crystal; method; remark; estimated electronic band gap taking tail states into account [eV]
amorphous Ta0.54Si0.46O1.946N0.216; ML-HSE06; a learned potential made the glass; 4.02